According to ML-DFT (r2SCAN), triclinic C38H28N2O8 (P-1, #2) has a directionally averaged lattice thermal conductivity κl at 300 K for a monoisotopic composition (Peierls–Boltzmann equation, r2SCAN) of 1.69 W/mK.

At the ML-r2SCAN+rVV10 with HSE06 band edges level, R-3m TlSbTe2(10-14) on Fm-3m ZrO2(111) shows a valence band offset of TlSbTe2 with respect to ZrO2 of 3.40 eV.